Estimates for ideal, clean interfaces

Task: estimate the surrogate r2SCAN+rVV10 result for P21/c Co2Al9 (001) on a Pnnm CrB4 (100) substrate.
Answer: work of separation per unit area 4.51 J m⁻²

Task: estimate the surrogate r2SCAN+rVV10 result for Pm-3m VRh3 (111) on a P4/mmm CuAu (110) substrate.
Answer: work of separation per unit area 3.6 J m⁻²

Q: What does surrogate r2SCAN+rVV10 give for Pbam Ru5Si3 (100) on a P-421c Pd4S (100) substrate?
A: The work of separation per unit area is 3.91 J m⁻².

Q: What does surrogate r2SCAN+rVV10 give for Pnma Ir3Si4 (100) on a P63/mmc Cr2AlC (0001) substrate?
A: The work of separation per unit area is 4.34 J m⁻².

Q: What does surrogate r2SCAN+rVV10 give for Cmcm TaB (001) on a R-3m CdCN2 (01-12) substrate (remark: this method failed a lab check: work of separation)?
A: The work of separation per unit area is 1.9 J m⁻².

Q: What does surrogate r2SCAN+rVV10 give for Fm-3m LaMg3 (111) on a Fm-3m Li2Te (110) substrate (remark: this method failed a lab check: work of separation)?
A: The work of separation per unit area is 0.74 J m⁻².

Task: estimate the surrogate r2SCAN+rVV10 result for P63/mmc Ti3SiC2(0001) on R-3m B6As(0001) (remark: this method failed a lab check: work of separation).
Answer: work of separation per unit area 5.48 J m⁻²

Task: estimate the surrogate r2SCAN+rVV10 result for Pbcn FeAl3Si2 (110) on a R-3m RbSmSe2 (10-14) substrate (remark: this method failed a lab check: work of separation).
Answer: work of separation per unit area 0.93 J m⁻²

Task: estimate the surrogate r2SCAN+rVV10 result for Be (0001) on a tetragonal zirconia-type HfO2 (001) substrate (remark: this method failed a lab check: a work of adhesion's change between two substrates).
Answer: interface separation energy 0.86 J m⁻²

Q: What does surrogate r2SCAN+rVV10 give for Fm-3m YH2 (111) on a P4/mmm NbRu (101) substrate?
A: The work of separation per unit area is 2.62 J m⁻².

Q: What does surrogate r2SCAN+rVV10 give for P42/mnm Ti2N (110) on an Im-3m Nb (110) substrate?
A: The work of separation per unit area is 3.8 J m⁻².

Q: What does surrogate r2SCAN+rVV10 give for P42/mnm Ti2N(110) on Pm-3m LaZn(100)?
A: The work of separation per unit area is 2.91 J m⁻².

Task: estimate the surrogate r2SCAN+rVV10 result for Pnma TiB (001) on a Fm-3m Au (100) substrate.
Answer: work of separation per unit area 3.5 J m⁻²

Q: What does surrogate r2SCAN+rVV10 give for Pm-3m Ni3Si (111) on a R-3m Sr3V2O8 (0001) substrate (remark: this method failed a lab check: work of separation)?
A: The work of separation per unit area is 0.61 J m⁻².

Q: What does surrogate r2SCAN+rVV10 give for P63/mmc MoS2 (0001) on a F-43m ZnSe (110) substrate?
A: The work of separation per unit area is 0.25 J m⁻².

Task: estimate the surrogate r2SCAN+rVV10 result for Ni (111) on a rutile-type SiO2 (110) substrate (remark: this method failed a lab check: a work of adhesion's change between two substrates).
Answer: interface separation energy 1.18 J m⁻²

Q: What does surrogate r2SCAN+rVV10 give for Fm-3m Ag (110) on a P63/mmc Ru2B3 (10-12) substrate?
A: The work of separation per unit area is 2.53 J m⁻².

Q: What does surrogate r2SCAN+rVV10 give for P6/mmm ScB2 (11-20) on a P42/n Ag4SiO4 (111) substrate (remark: this method failed a lab check: work of separation)?
A: The work of separation per unit area is 3.14 J m⁻².

Task: estimate the surrogate r2SCAN+rVV10 result for Pnma YF3 (010) on a Pm-3m TlCl (110) substrate.
Answer: work of separation per unit area 0.29 J m⁻²

Task: estimate the surrogate r2SCAN+rVV10 result for Fm-3m Pb (111) on a Fm-3m NaH (100) substrate (remark: this method failed a lab check: work of separation).
Answer: work of separation per unit area 0.36 J m⁻²

Task: estimate the surrogate r2SCAN+rVV10 result for Pm-3m KZnF3 (100) on an I4/m Ba2CaWO6 (110) substrate.
Answer: work of separation per unit area 2.33 J m⁻²

Q: What does surrogate r2SCAN+rVV10 give for P21/m MoTe2 (001) on a Pm-3m NbO (110) substrate?
A: The work of separation per unit area is 0.77 J m⁻².

Task: estimate the surrogate r2SCAN+rVV10 result for P63/mmc TiSe (10-10) on an Im-3m Cr (100) substrate.
Answer: work of separation per unit area 1.94 J m⁻²

Q: What does surrogate r2SCAN+rVV10 give for Ce(001) on B-ended MgB2(10−14) (aluminium diboride structure) (remark: this method has passed no lab check, and failed one on pairs that react)?
A: The interface separation energy is 2.65 J m⁻².

Task: estimate the surrogate r2SCAN+rVV10 result for Fm-3m ThSe (100) on a Fm-3m TaC (100) substrate.
Answer: work of separation per unit area 1.45 J m⁻²

Task: estimate the surrogate r2SCAN+rVV10 result for Cmcm TiSi2 (010) on a Pnma CaZrO3 (010) substrate (remark: this method failed a lab check: work of separation).
Answer: work of separation per unit area 1.62 J m⁻²

Q: What does surrogate r2SCAN+rVV10 give for P21/m Nb2Se3 (10-1) on an Im-3m Fe (111) substrate?
A: The work of separation per unit area is 1.64 J m⁻².

Task: estimate the surrogate r2SCAN+rVV10 result for P42/mnm CoGa3 (100) on a Fm-3m TiC (100) substrate.
Answer: work of separation per unit area 2.37 J m⁻²

Task: estimate the surrogate r2SCAN+rVV10 result for P-6m2 NbN (10-10) on a Fd-3m LuRh2 (100) substrate.
Answer: work of separation per unit area 2.76 J m⁻²

Q: What does surrogate r2SCAN+rVV10 give for Cmce Ga(100) on P63/mmc La(0001)?
A: The work of separation per unit area is 2.48 J m⁻².

Task: estimate the surrogate r2SCAN+rVV10 result for P-3m1 Sc2C (0001) on a Pnma SrZnO2 (100) substrate (remark: this method failed a lab check: work of separation).
Answer: work of separation per unit area 2.35 J m⁻²

Q: What does surrogate r2SCAN+rVV10 give for I4/mmm Sr3Ti2O7 (001) on a Pnma CaZrO3 (010) substrate?
A: The work of separation per unit area is 2.63 J m⁻².